Output of a DFT surrogate for possibly hypothetical materials

ML-r2SCAN+rVV10 run on CrZrSi2H8Se6 in #1 finished: largest local spin moment inside an integration sphere = 3.27 μ_B
ML-r2SCAN+U run on BaCoNb2O7 in P21/c finished: largest local spin moment inside an integration sphere = 2.60 μ_B
ML-r²SCAN run on Sc3Fe2Al6 in Pnma finished: largest local spin moment inside an integration sphere = 2.20 μ_B
ML-r2SCAN+U run on Mn2Ti3V(PSe4)6 in P1 finished: largest local spin moment inside an integration sphere = 4.31 μ_B
ML-r²SCAN run on Fe4Cu2Sn3Pt15 in Pbam finished: largest local spin moment inside an integration sphere = 3.48 μ_B
ML-r2SCAN+U run on MnPrKO3 in #63 (remark: 4f moments left out) finished: largest local spin moment inside an integration sphere = 3.85 μ_B
ML-r2SCAN+U run on Ba4Y2TeMoOs2O18 in #12 finished: largest local spin moment inside an integration sphere = 0.89 μ_B
ML-r²SCAN run on Zn4VLa3 in Fmmm finished: largest local spin moment inside an integration sphere = 2.35 μ_B